| Crystal | Space group | System | Functional | Remark | Result |
|---|---|---|---|---|---|
| Nb2Se3/Si(110) | - | - | ML-r2SCAN with HSE06 band edges | this method failed a lab check | barrier height ΦBn 0.39 eV |
| amorphous Y76Mn20Si4 oxynitride with 11% N | - | - | ML-r2SCAN meta-GGA | a learned potential made the glass | low-frequency dielectric constant 18.4 |
| BaNb2O6(021)/NaCl(110) interface | - | - | ML-r2SCAN+rVV10 | this method failed a lab check | ideal work of separation 0.62 J m⁻² |
| TiW3 | Immm | (112) surface | ML-r2SCAN meta-GGA | - | electron work function 4.80 eV |
| amorphous Ge74Al17Ti9 oxide | - | - | ML-r2SCAN meta-GGA | a learned potential made the glass | estimated band gap including tail states 3.54 eV |
| BeAl2GeAs4 | I-42m | - | ML-r2SCAN meta-GGA | - | static dielectric constant 11.5 |
| Ce6Mg2ZnNi3O18 | C2/c | - | ML-r2SCAN+U and HSE06 | - | static dielectric constant 23.9 |
| Si4Pt3 | I4/mmm | - | ML-GGA-PBEsol | - | room-temperature resistivity 20.7 micro-ohm cm |
| InGaP (In content 87.5%)/InAsP (P content 81.25%) heterojunction (substrate: InP(110)) | - | - | ML-HSE06+SOC | this method failed a lab check | CBM of InAs0.1875P0.8125 relative to In0.875Ga0.125P -0.03 eV |
| InAlN (In content 6.25%)/AlGaN (Al content 75%) heterojunction (substrate: Al0.1875Ga0.8125N(0001)) | - | - | ML-HSE06+SOC | this method failed a lab check | CBM of Al0.75Ga0.25N relative to In0.0625Al0.9375N -0.06 eV |
| Sb(SO3)F | P21/m | - | ML-r2SCAN+rVV10 | - | ΔHf -1.48 eV/atom |
| Ni7Fe4 | P-1 | (1 1 2) face | ML-r2SCAN meta-GGA | - | surface energy 2.26 J m⁻² |
| KTlAc4O4Te3 | P4/mmm | - | ML-r2SCAN meta-GGA | - | ΔHf -2.66 eV/atom |
| SrSi2B2O8 | P-1 | (1 1 -2) face, from the bulk band edges | ML-r2SCAN meta-GGA | - | ionization potential (IP) 7.09 eV |
| BaW(AsO4)2 | C2/m | - | ML-r2SCAN+U | - | estimated energy band gap 2.01 eV |
| CaCO3(0001)/BaO(100) interface, coincidence cell 2 | - | - | ML-r2SCAN+rVV10 | this method failed a lab check | ideal work of separation 0.64 J m⁻² |
| CsRb7P8H8O28 | P1 | - | ML-r2SCAN meta-GGA | - | hole effective mass 35 m0 |
| Mg2(SeO3)F2 | Pnma | - | ML-r2SCAN meta-GGA | - | electronic contribution to the dielectric constant 2.68 |
| NaSrBaYTe4 | Imma | neutral vacancy on the Te sublattice, Te-rich | ML-r2SCAN+rVV10 | - | E_f 4.30 eV |
| MgAlIrS4 | Imma | (1 0 1) face | ML-r2SCAN meta-GGA | - | ionization potential (IP) 4.25 eV |
| ZrVO3 | R-3 | - | ML-r2SCAN+U | - | estimated energy band gap 2.04 eV |
| Ca2SnSe4 | Ama2 | - | ML-r2SCAN+rVV10 | - | CBM effective mass 0.53 m0 |
| ZrW2(111) on MgV2O6(001), coincidence cell 2 | - | - | ML-r2SCAN+rVV10 with HSE06 band edges | this method failed a lab check | barrier height ΦBn 0.52 eV |
| Ni3Sn4(001) on Sr2ZnN2(001) | - | - | ML-r2SCAN+rVV10 with HSE06 band edges | this method failed a lab check | barrier height ΦBn 0.60 eV |
| CaZnHf2O6 | R-3 | Zn-on-Ca antisite, at the allowed chemical potentials that minimize its formation energy | ML-r2SCAN with HSE06 band edges | further charges may be stable | ΔHf (EF = E_VBM + Eg/2) 0.54 eV |
| LiV(HPO4)2 | P21212 | - | ML-PBEsol+U | - | electronic contribution to the dielectric constant 3.12 |
| Mn3Cu4Ge3O16 | R3m | - | ML-r2SCAN+U | - | estimated energy band gap 0.98 eV |
| Pb(111) deposited on matlockite-type LaOCl(001) | - | - | ML-r2SCAN+rVV10 with HSE06 band edges | - | barrier height ΦBn 1.47 eV |
| ZrPdAuGa | F-43m | (111) surface | ML-GGA-PBEsol | - | electron work function 4.78 eV |
| Ta8Po3TeO24 | C2/c | (1 0 0) face, from the bulk band edges | ML-HSE06 hybrid DFT | - | ionization potential (IP) 5.76 eV |
| P63/mmc Nb2GaC(0001) on Pnnm Bi2O2S(110), fit 2 | - | - | ML-r2SCAN+rVV10 with HSE06 band edges | this method failed a lab check | barrier height ΦBn -0.33 eV |
| Ca2SbF | Pmmn | calculated at 300 K | ML-r2SCAN meta-GGA | - | lattice thermal conductivity without isotope scattering 3.09 W m-1 K-1 |